Estimated by a model fitted to DFT

With ML-predicted r2SCAN+rVV10, we obtain for Cmc21 WP2(021) on Pnnm Zr2Se(010) a work of separation W_sep of 2.76 J m-2.
With ML-predicted r2SCAN+rVV10, we obtain for CuBSe₂ (101) on perovskite calcium stannate (001) a work of separation W_sep of 1.32 J m-2.
With ML-predicted r2SCAN+rVV10, we obtain for P-6m2 ZrTe(10-11) on Im-3m Mo(110) a work of separation W_sep of 3.39 J m-2.
Calculations on Fm-3m Au(100) on I4/mmm Bi2O2Se(103) with ML-predicted r2SCAN+rVV10 (remark: this method failed a lab check: work of separation) yield a work of separation W_sep of 1.01 J m-2.